{"compound": "GdInO2", "space_group": "R-3m, no. 166", "method": "ML-PBEsol+U", "electronic permittivity": 7.9}
{"compound": "C9H14N2O2", "space_group": "P2_1, no. 4", "method": "ML-DFT-r2SCAN", "electronic permittivity by r2SCAN": 2.6}
{"compound": "F4NaTl", "space_group": "P3, no. 143", "method": "ML-HSE06, on the structure from r²SCAN+rVV10", "electronic permittivity in HSE06": 2.6}
{"compound": "CaIn2MnO6", "space_group": "C2/c, no. 15", "method": "ML-DFT-HSE06", "electronic permittivity": 4.4}
{"compound": "Ho3GaS6", "space_group": "Cmc21", "method": "ML-DFT-r2SCAN", "electronic permittivity by r2SCAN": 6.0}
{"compound": "BaAs4", "space_group": "P21/c", "method": "ML-DFT-r2SCAN", "electronic permittivity": 10}
{"compound": "B3NaO5", "space_group": "Pna2_1, no. 33", "method": "ML-DFT-r2SCAN", "electronic permittivity by r2SCAN": 2.4}
{"compound": "RaSn3O4", "space_group": "P-62c", "method": "ML-DFT-r2SCAN", "electronic permittivity by r2SCAN": 5.4}
{"compound": "Al2C2Cl4Cs2MoO10", "space_group": "P2_1, no. 4", "method": "ML-r²SCAN and r²SCAN+rVV10", "electronic permittivity": 2.5}
{"compound": "Cs2LaInCl6", "space_group": "P21/c", "method": "ML-DFT-r2SCAN", "electronic permittivity by r2SCAN": 3.0}
{"compound": "Cl4Cs2Mg", "space_group": "I4/mmm, no. 139", "method": "ML-r²SCAN and r²SCAN+rVV10", "electronic permittivity": 2.7}
{"compound": "MnO2", "space_group": "R-3, no. 148", "method": "ML-DFT-r2SCAN", "electronic permittivity by r2SCAN": 7.8}
{"compound": "O15Pb5Th4Zr", "space_group": "I-4, no. 82", "method": "ML-DFT-r2SCAN", "electronic permittivity by r2SCAN": 5.3}
{"compound": "HfP2Sr", "space_group": "I-42d, no. 122", "method": "ML-HSEsol", "electronic permittivity": 7.7}
{"compound": "CaScF5", "space_group": "P21/c", "method": "ML-DFT-r2SCAN", "electronic permittivity": 2.3}
{"compound": "GeOSe", "space_group": "P3m1, no. 156", "method": "ML-r²SCAN and r²SCAN+rVV10", "electronic permittivity": 5.5}